Estimated by a model fitted to DFT

At the ML-predicted r2SCAN+rVV10 level, LuIr$_{2}$ (100) (Fd-3m) covered by Bi$_{2}$Ru$_{2}$O$_{7}$ (100) (Fd-3m) shows a work of separation W$_{sep}$ of 4.4 J/m2.
At the ML-predicted r2SCAN+rVV10 level, BaS (100) (Fm-3m) covered by Nb$_{4}$AlC$_{3}$ (0001) (P6$_{3}$/mmc) (remark: this method failed a lab check: work of separation) shows a work of separation W$_{sep}$ of 1.2 J/m2.
At the ML-predicted r2SCAN+rVV10 level, Sr$_{2}$ZnN$_{2}$ (110) (I4/mmm) covered by Pd$_{7}$Se$_{4}$ (110) (P2$_{1}$2$_{1}$2) (remark: this method failed a lab check: work of separation) shows a work of separation W$_{sep}$ of 1.6 J/m2.
At the ML-predicted r2SCAN+rVV10 level, TaC (100) (Fm-3m) covered by Sn (110) (I4$_{1}$/amd) shows a work of separation W$_{sep}$ of 1.1 J/m2.